Surrogate-model predictions

We ran ML-estimated r2SCAN on Nb(i)(0) in InP (zinc-blende) and found that its migration barrier is 1.21 eV. We ran surrogate r2SCAN on Fe in interstitial configuration in charge state +2 in rhombohedral LaAlO3 and found that its diffusion barrier is 2.02 eV. When vacancy-mediated Re diffusion in ZrN [Fm-3m] (rock-salt, on Zr's site, paired with a vacancy of Zr) is calculated with surrogate r2SCAN, the long-range migration barrier is 4.13 eV. We ran ML-estimated HSE06 on Ge migration by the interstitial mechanism in BN [F-43m] (zinc-blende, charge +4) and found that its activation energy for migration is 3.57 eV. We ran ML-r2SCAN on interstitial Au atoms in charge state -1 in GaN (wurtzite) and found that its kinetic barrier to long-range diffusion is 1.15 eV. We ran surrogate r2SCAN on As_i [-1] in 4H-SiC and found that its migration barrier is 1.61 eV. We ran estimated r2SCAN on N in interstitial configuration, q = +1 in hafnon, HfSiO4 and found that its kinetic barrier to long-range diffusion is 2.03 eV. When vacancy-mediated W diffusion in BeO [P63mc] (wurtzite, on Be's site, paired with a vacancy of Be, charge -1) is calculated with surrogate r2SCAN, the diffusion barrier is 2.58 eV. When interstitial Sb diffusion in BAs [F-43m] (zinc-blende, charge +3) is calculated with estimated r2SCAN, the long-range migration barrier is 2.6 eV. We ran ML-estimated HSE06 on diffusing C interstitials in charge state 0 in YOF (rhombohedral) and found that its migration enthalpy is 1.56 eV. We ran estimated r2SCAN on Au migration by the vacancy mechanism in Ir [Fm-3m] (fcc, on Ir's site, paired with a vacancy of Ir) and found that its migration barrier is 2.48 eV. We ran ML-r2SCAN on the -1 state of substitutional Ga on the O sublattice diffusing with a O vacancy in rhombohedral LiTaO3 and found that its migration barrier is 3.26 eV. When substitutional O on the Si sublattice diffusing with a Si vacancy in NiSi2 (fluorite-type) is calculated with estimated r2SCAN, the hopping barrier for long-range diffusion is 1.62 eV. We ran ML-estimated r2SCAN on the 0 state of N in interstitial configuration in SiO2 (α-quartz) and found that its kinetic barrier to long-range diffusion is 1.34 eV. We ran surrogate r2SCAN on interstitial Mo atoms in charge state +1 in CdTe (zinc-blende) and found that its kinetic barrier to long-range diffusion is 0.81 eV. When the interstitial F atom with charge +1 in anatase TiO2 is calculated with estimated HSE06, the migration barrier is 2.05 eV. When the 0 state of interstitially diffusing Pd in β-Ga2O3 is calculated with estimated r2SCAN, the migration enthalpy is 0.35 eV. We ran ML-estimated HSE06 on the Cu_Ca-V_Ca pair in charge state -3 in CaF2 [Fm-3m] (fluorite-type) and found that its migration barrier is 1.61 eV. When interstitial Cr atoms in charge state 0 in SiGe, ordered as zinc blende (the real alloy is random) is calculated with surrogate r2SCAN, the rate-limiting migration barrier is 0.72 eV. When the interstitial N atom with charge +1 in HfO2 [P21/c] (monoclinic) is calculated with surrogate HSE06, the migration barrier is 2.49 eV. We ran surrogate r2SCAN on substitutional Pt on the Ti sublattice diffusing with a Ti vacancy in TiC (rock-salt) and found that its migration barrier is 5.08 eV. When the interstitial C atom with charge 0 in Y3Al5O12 [Ia-3d] (garnet) is calculated with ML-estimated r2SCAN, the migration barrier is 1.43 eV. We ran ML-estimated r2SCAN on the interstitial Sr atom [+2] in GaP [F-43m] (zinc-blende) and found that its migration barrier is 1.43 eV. When Bi atom at an interstitial site in the +1 charge state in Hf0.5Zr0.5O2 in hafnia's polar orthorhombic form, with Hf and Zr in alternate (001) planes is calculated with estimated r2SCAN, the migration barrier is 1.31 eV.